{"formula": "PdBa", "sg": "Cmcm", "case": "(110) slab", "xc": "ML-r²SCAN", "work function [eV]": 1.89}
{"formula": "Bi2CdCa", "sg": "P4/nmm", "case": "(101) slab", "xc": "ML-r²SCAN", "work function [eV]": 4.02}
{"formula": "AlSnY4Si4", "sg": "P4/m", "case": "(210) slab", "xc": "ML-r²SCAN", "work function [eV]": 3.82}
{"formula": "In3Fe15Sn5Sb", "sg": "C2/m", "case": "(310) surface", "xc": "ML-r²SCAN", "work function [eV]": 4.35}
{"formula": "Al2Ag9Ca", "sg": "I41/amd", "case": "(210) slab", "xc": "ML-r²SCAN", "work function [eV]": 4.05}
{"formula": "Ga2Pt5Fe", "sg": "Cmmm", "case": "(010) slab", "xc": "ML-r²SCAN", "work function [eV]": 4.78}
{"formula": "Zn2Pa", "sg": "P6/mmm", "case": "(11-20) slab", "xc": "ML-r²SCAN+rVV10", "work function [eV]": 4.07}
{"formula": "Ba2Ge2C3", "sg": "P-31m", "case": "(0001) slab", "xc": "ML-r²SCAN", "work function [eV]": 2.12}